Surrogate-model predictions

formula, functional, remark, result
trigonal SrSb2O6(11-20) on a hexagonal GaN(10-10) substrate, estimated r2SCAN+rVV10, -, work of separation (WoS) 2.18 J/m^2
tetragonal CoPt(001) on a tetragonal Nb21S8(110) substrate, estimated r2SCAN+rVV10, -, work of separation (WoS) 4.46 J/m^2
hexagonal Pd2Ge(10-10) on a cubic Nb3Ge(110) substrate, estimated r2SCAN+rVV10, -, work of separation (WoS) 4.29 J/m^2
cubic PmPo(100) on a hexagonal La(0001) substrate, estimated r2SCAN+rVV10, -, work of separation (WoS) 1.53 J/m^2
hexagonal V2AlC(0001) on a rock-salt LaBi(100) substrate, estimated r2SCAN+rVV10, -, work of separation (WoS) 2.28 J/m^2
cubic BaZrO3(100) on a marcasite-type OsSb2(101) substrate, estimated r2SCAN+rVV10, -, work of separation (WoS) 1.15 J/m^2
orthorhombic Pt3Ge2(101) on a hexagonal WC(10-11) substrate, estimated r2SCAN+rVV10, -, work of separation (WoS) 3.24 J/m^2
cubic ThN(100) on a cubic ZrB12(100) substrate, estimated r2SCAN+rVV10, -, work of separation (WoS) 3.63 J/m^2
orthorhombic Zn2SnO4(010) [spinel (110)] on a monoclinic BaBiO3(10-1) substrate, estimated r2SCAN+rVV10, -, work of separation (WoS) 1.63 J/m^2
orthorhombic ScSi(010) on a monoclinic CaGa4O7(110) substrate, estimated r2SCAN+rVV10, this method failed a lab check: work of separation, work of separation (WoS) 2.27 J/m^2
hexagonal TaB2(10-11) on an orthorhombic MoP2(111) substrate, estimated r2SCAN+rVV10, -, work of separation (WoS) 2.16 J/m^2
hexagonal YB2(10-11) on a cubic LaSb(100) substrate, estimated r2SCAN+rVV10, -, work of separation (WoS) 1.37 J/m^2
rhombohedral NiS(11-20) on a rhombohedral As(0001) substrate, estimated r2SCAN+rVV10, -, work of separation (WoS) 0.42 J/m^2
RuAl(110) on B-ended TaB2(0001) (aluminium diboride structure), estimated r2SCAN+rVV10, "this method has passed no lab check, and failed one on pairs that react", interfacial cleavage energy 4.07 J/m^2
antifluorite Rh2P(110) on a TiSi2(021) [Cmcm] substrate, estimated r2SCAN+rVV10, -, work of separation (WoS) 3.03 J/m^2
tetragonal CoSn2(101) on a rhombohedral B6As(10-11) substrate, estimated r2SCAN+rVV10, this method failed a lab check: work of separation, work of separation (WoS) 2.89 J/m^2